According to ML-r2SCAN+rVV10 with HSE06 band edges, the C(100) (Fd-3m)/CaSc2O4(001) (Pnma) interface has a valence band offset (C relative to CaSc2O4) of 2.35 eV.
According to ML-r2SCAN+rVV10 with HSE06 band edges, the La4Ti3O12(0001) (R-3)/Al4C3(0001) (R-3m) interface, fit 2 has a valence band offset (La4Ti3O12 relative to Al4C3) of -3.10 eV.
According to ML-r2SCAN+rVV10 with HSE06 band edges, Pnma GeS(100) on Fm-3m CeO2(111) has a valence band offset (GeS relative to CeO2) of 2.30 eV.
At the ML-r2SCAN+rVV10 with HSE06 band edges level, the BeS(110) (F-43m)/AlN(10-10) (P63mc) interface shows a valence band offset (BeS relative to AlN) of 0.75 eV.
According to ML-r2SCAN+rVV10 with HSE06 band edges, the WO3(001) (P4/nmm)/CuInSe2(110) (I-42d) interface has a valence band offset (WO3 relative to CuInSe2) of -2.05 eV.
According to ML-r2SCAN+rVV10 with HSE06 band edges, the ZnSe(110) (F-43m)/Ba3V2O8(0001) (R-3m) interface has a valence band offset (ZnSe relative to Ba3V2O8) of -0.14 eV.
According to ML-r2SCAN+rVV10 with HSE06 band edges, F-43m GaAs(110) on Pm-3m BaSnO3(100) has a valence band offset (GaAs relative to BaSnO3) of 2.37 eV.
According to ML-r2SCAN+rVV10 with HSE06 band edges, the BAs(111)A (F-43m)/PrAlO3(10-11) (R-3c) interface (remark: 4f levels left out) has a valence band offset (BAs relative to PrAlO3) of 4.08 eV.
According to ML-r2SCAN+rVV10 with HSE06 band edges, the Li2Se(110) (Fm-3m)/GaAs(110) (F-43m) interface has a valence band offset (Li2Se relative to GaAs) of -1.73 eV.
At the ML-r2SCAN+rVV10 with HSE06 band edges level, P4/nmm LaCuOSe(102) on I-42m Cu2ZnSiTe4(110) shows a valence band offset (LaCuOSe relative to Cu2ZnSiTe4) of -0.12 eV.
According to ML-r2SCAN+rVV10 with HSE06 band edges, Fm-3m LaN(100) on P21/m Bi2In4S9(001) has a valence band offset (LaN relative to Bi2In4S9) of 1.05 eV.
At the ML-r2SCAN+rVV10 with HSE06 band edges level, the RbGeI3(110) (Pm-3m)/Ge(100) (Fd-3m) interface, fit 2 shows a valence band offset (RbGeI3 relative to Ge) of -0.04 eV.